Calculated results with some random noise added

{"formula": "bixbyite Y2O3", "case": "Hf_Y-Hf_Y pair", "xc": "approximate HSE06", "binding energy (attraction positive) for Hf_Y(-1) + Hf_Y(0) → Hf_Y–Hf_Y(-1) [eV]": -0.1}
{"formula": "quartz-type GeO2", "case": "P occupying one Ge site as a nearest neighbour of P on the Ge sublattice", "xc": "approximate HSE06", "equilibrium binding energy at mid-gap [eV]": -0.92}
{"formula": "silicon", "case": "substitutional B on the Si site with Si at an interstitial site as its nearest neighbour", "xc": "approximate HSE06", "binding energy (positive if they attract) (between neutral defects) [eV]": 1.36}
{"formula": "monoclinic HfO2", "case": "Mg_Hf-Mg_Hf pair", "xc": "approximate HSE06", "remark": "Mg_Hf–Mg_Hf(-4) may not be converged", "binding energy evaluated at the conduction band's bottom [eV]": -0.52}